1. ZnSTe (Te fraction 0.625)/GaAsSb (Sb fraction 0.9375) heterojunction, (110) orientation, at the in-plane lattice constant of Cd₀.₃₇₅Mg₀.₆₂₅Se: ML-HSE06+SOC (remark: this method failed a lab check) hole barrier from the first layer into the second -1.0 eV
2. In0.3125Ga0.6875P0.875Sb0.125/In0.375Ga0.625As0.9375P0.0625 on AlP(001): ML-HSE06+SOC (remark: this method failed a lab check) hole barrier from the first layer into the second -0.2 eV
3. GaAsP (P fraction 0.25)/ZnSeTe (Te fraction 0.1875) heterojunction, (001) orientation, at the in-plane lattice constant of GaAs: ML-HSE06+SOC (remark: this method failed a lab check) hole barrier from the first layer into the second 0.5 eV
4. cadmium telluride/CdMgTe (Cd fraction 0.5625) heterojunction, (110) orientation, at the in-plane lattice constant of CdTe: ML-HSE06+SOC (remark: this method failed a lab check) hole barrier from the first layer into the second 0.3 eV